Estimates, from a fitted model

compound | ML-estimated shear modulus [GPa]
HfCl6 6.4
HfNF 92
P-31m Nb2C 115
GaMo4Te8 30.5
LaNiO8W2 53
Na2Hf3Ta2O12 80
Ti3Si0.5Sn0.5C2 125
Ca0.12Mn2.43Al1.98Fe0.47Si2.98C0.02O12 96
Sr2PbF8 26.8
GaOTi2 78
Mg3Sb1.98Te0.02 15.4
Ba6Y2Si3H2C 19.7
Pbca MgSb 23.6
MgP 37.5
Ca3EuB24 98
trigonal Hg0.05Mg2.95Sb1.4925Bi0.4975Te0.01 (P-3m1) 14.7
As0.3P0.7 22.7
Pd3Sn4 35.8
monoclinic Al5Cu6 (C2/c) 59
orthorhombic As8Fe11 (Pnma) 51
MoOs 147
As3W5 96
P-3m1 Mg0.99Mn0.01O2H2 37.0
Al2CO7Sm2 80
TmMo6S8 49.7
Ba0.92Zr4Sb5.62Sn6.38 44.1
B0.4Ga0.6As 64
KS2F9 4.82
AsFe2O7Sm 49.1
K2P3 11.5
B2Ge3O12Zn3 55
Cs3F8Fe2 14.2